compound	symmetry	case	method	formation energy [eV]
Se<sub>3</sub>SrZr	Pnma, #62	neutral missing Se atom, Se-rich limit	ML-r²SCAN	3.14
AlInS<sub>5</sub>Zn<sub>2</sub>	P31m, #157	neutral missing S atom, S-rich limit	ML-r²SCAN	2.28
Sr4In2O	I41/amd	neutral O vacancy, O-rich	ML-r²SCAN	6.50
Y2Pt4GaAl	P-3m1	neutral Y vacancy, Y-rich	ML-r²SCAN	4.67
KSe<sub>8</sub>W<sub>6</sub>	R-3, #148	neutral missing Se atom, Se-rich limit	ML-r²SCAN	2.76
CaNi	P4/mmm, #123	neutral missing Ni atom, Ni-rich limit	ML-r²SCAN	0.24
Sc2Ge3Br	Cmcm	neutral Br vacancy, Br-rich	ML-r2SCAN+rVV10	3.33
orthorhombic NiSe<sub>5</sub>Ta<sub>2</sub>	-	neutral missing Ta atom, Ta-rich limit	ML-r2SCAN+rVV10	4.93